Estimates for ideal, clean interfaces

## Pm-3m MgPd(110)/P6/mmm vanadium diboride (10-12) interface
surrogate r2SCAN+rVV10 results
work of separation W_sep: 2.8 J/m^2